Estimated by a model fitted to DFT

1. trigonal CaMg2N2(0001) covered by orthorhombic PtSi(100): surrogate r2SCAN+rVV10 (remark: this method failed a lab check: work of separation) interfacial work of separation 2.81 J m-2